Estimates from a network trained on simulations for known or invented materials (not calculations).

With ML-r²SCAN, we obtain for a Sc₃Mg gate electrode on a-Al₂O₃, with 4.5 interfacial O atoms per nm² (remark: a learned potential made the glass) an ideal work of separation with unrelaxed surfaces of 3.1 J m-2.
Calculations on Hg0.1875Zn0.8125Se/Si0.84375Ge0.15625 on Si(001) with ML-HSE06 with spin–orbit coupling (remark: this method failed a lab check) yield a CBM of Si₀.₈₄₃₇₅Ge₀.₁₅₆₂₅ relative to Hg₀.₁₈₇₅Zn₀.₈₁₂₅Se of 0.0 eV.
Calculations on B in the Al matrix (T = 800 K) with ML-r²SCAN yield a GB segregation free energy of -0.8 eV.
Calculations on neodymium carbodiimide(100) in C2/m, monoclinic with ML-GGA-PBEsol yield a surface energy per unit area of 0.5 J m-2.
With ML-r²SCAN, we obtain for InPd₃Sb₂(110) in Cmcm, orthorhombic a surface energy per unit area of 0.9 J m-2.
Calculations on amorphous Se-S-As-Ge (29 at.% S, 16 at.% As and 16 at.% Ge, balance Se) with ML-HSE (remark: a learned potential made the glass) yield an estimated band gap excluding tail states of 2.6 eV.
Calculations on a largely disordered Hf₃Ru gate electrode on a-Al₂O₃ with ML-r²SCAN (remark: a learned potential made the glass) yield an ideal work of separation with unrelaxed surfaces of 4.1 J m-2.
With ML-r²SCAN+rVV10, we obtain for bilayer CaCr₂S₄ (remark: this method failed a lab check) a W_sep of 0.35 J m-2.